ScRh₂B₂C (space group I4/mmm); ML-r²SCAN; electron-phonon resistivity at 300 K 21.0 μΩ·cm